Values estimated by a neural network (not calculations).

Q: What does ML-r²SCAN+rVV10 give for monolayer WSi2N4 on Pb(111)?
A: The work of adhesion W_adh for rigid separation is 0.31 J/m².

Task: estimate the ML-r²SCAN+rVV10 result for 1L PdSe₂/Hf(0001).
Answer: work of adhesion W_adh for rigid separation 5.46 J/m²

Q: What does ML-r²SCAN+rVV10 give for 1L MoS₂/HfN(100)?
A: The work of adhesion W_adh for rigid separation is 1.52 J/m².

Q: What does ML-r²SCAN+rVV10 give for 1L MoSSe (Se side down)/Ir(111)?
A: The work of adhesion W_adh for rigid separation is 1.17 J/m².